ML estimates for real and hypothetical materials

Pb25Be7Se8S24 (space group R3m) was studied in ML-r2SCAN+rVV10, where its static dielectric constant κ equals 58.8.

Ba3(BC3)As (space group P6_3/mmc, #194) was studied in ML-r2SCAN meta-GGA, where its static dielectric constant κ equals 18.1.

LiZnAlTeO6 (space group Pna2_1, #33) was studied in ML-r2SCAN and r2SCAN+rVV10, where its static dielectric constant κ equals 10.0.

Cs2Rb3TlMoF14 (space group R3, #146) was studied in ML-r2SCAN meta-GGA, where its static dielectric constant κ equals 6.8.

Within ML-r2SCAN meta-GGA, HfB2O5 (space group P2_1/c, #14) is found to have a static dielectric constant κ of 11.2.

Within ML-r2SCAN and r2SCAN+rVV10, CaAg2ZrSe3S (space group P1, #1) is found to have a static dielectric constant κ of 19.1.

Within ML-r2SCAN meta-GGA, ordered Sc0.25Al0.75N (space group Pmn2_1, #31) is found to have a static dielectric constant κ of 10.2.

Within ML-r2SCAN meta-GGA, Li2HgGeO4 (space group Pbcn) is found to have a static dielectric constant κ of 9.0.

Within ML-r2SCAN meta-GGA, LiSiAgSe3 (space group Imm2, #44) is found to have a static dielectric constant κ of 9.1.

Within ML-r2SCAN meta-GGA, TlCd(AsO2)3 (space group R3, #146) is found to have a static dielectric constant κ of 10.7.

Within ML-r2SCAN+U and HSE06, thallous cobaltinitrite (space group Fm-3, #202) is found to have a static dielectric constant κ of 11.4.

Ba3B2S6 (space group C2/c, #15) was studied in ML-r2SCAN meta-GGA, where its static dielectric constant κ equals 9.7.